Machine-learning estimates, not calculations

* Mg-terminated MgB2 (0001) covered by CuAu (101): estimated r2SCAN+rVV10 (remark: this method has passed no lab check, and failed one on pairs that react) work of interfacial separation per unit area 2.77 J/m2
* P21/m ZrTe3(001) on I4/mmm Cs2HgO2(001): estimated r2SCAN+rVV10 (remark: this method failed a lab check: work of separation) interface separation energy 0.3 J/m2
* TmMg (110)/ThRh3 (100): estimated r2SCAN+rVV10 interface separation energy 4.31 J/m2
* In2Si2O7 (010)/Ba2ZnN2 (110): estimated r2SCAN+rVV10 interface separation energy 1.98 J/m2
* Nb3Au (110)/Pt (100): estimated r2SCAN+rVV10 interface separation energy 6.03 J/m2
* Pmn21 WTe2(001) on Fm-3m NaBr(100): estimated r2SCAN+rVV10 (remark: this method failed a lab check: work of separation) interface separation energy 0.21 J/m2
* Pd (100)/Cu3NbSe4 (100): estimated r2SCAN+rVV10 (remark: this method failed a lab check: work of separation) interface separation energy 1.75 J/m2
* Cu (100)/SrMg2As2 (0001): estimated r2SCAN+rVV10 (remark: this method failed a lab check: work of separation) interface separation energy 1.46 J/m2
* N-terminated Ti3AlN (111) covered by Rh (111): estimated r2SCAN+rVV10 (remark: this method has passed no lab check, and failed one on pairs that react) work of interfacial separation per unit area 4.45 J/m2
* LiZn (110)/Gd2BiO2 (103): estimated r2SCAN+rVV10 interface separation energy 1.16 J/m2
* ReB2 (10−10) covered by Sc (0001): estimated r2SCAN+rVV10 (remark: this method has passed no lab check, and failed one on pairs that react) work of interfacial separation per unit area 5 J/m2
* Ho2O2Se (01-11)/KBrO3 (11-20): estimated r2SCAN+rVV10 interface separation energy 0.71 J/m2
* I-4 Zr3Te(101) on Fm-3m YH2(111): estimated r2SCAN+rVV10 interface separation energy 1.45 J/m2
* SrGa4 (103)/HfSi2 (001): estimated r2SCAN+rVV10 interface separation energy 1.72 J/m2
* P-421c Pd4S(100) on I4/mmm SrO2(001): estimated r2SCAN+rVV10 (remark: this method failed a lab check: work of separation) interface separation energy 0.93 J/m2
* P42/mnm TaO2(100) on P63/mmc InGaO3(0001): estimated r2SCAN+rVV10 (remark: this method failed a lab check: work of separation) interface separation energy 1.99 J/m2
* FeAl3Si2 (110)/PdHg (110): estimated r2SCAN+rVV10 interface separation energy 2.17 J/m2
* SmRh (110)/InGaAs2 (112) [zincblende (110)]: estimated r2SCAN+rVV10 (remark: this method failed a lab check: work of separation) interface separation energy 1.95 J/m2
* Co2MnGe (111)/YGe3 (001): estimated r2SCAN+rVV10 interface separation energy 3.62 J/m2
* NiSb2 (010)/MgTe (11-20): estimated r2SCAN+rVV10 (remark: this method failed a lab check: work of separation) interface separation energy 0.42 J/m2
* Tc (0001)/NbPd3 (001): estimated r2SCAN+rVV10 interface separation energy 5.12 J/m2
* LaH2 (111)/Cu (110): estimated r2SCAN+rVV10 interface separation energy 2.24 J/m2
* CsAu (100)/BaZrO3 (100): estimated r2SCAN+rVV10 interface separation energy 0.63 J/m2
* BaPd (010)/Pd3S (111): estimated r2SCAN+rVV10 interface separation energy 2.05 J/m2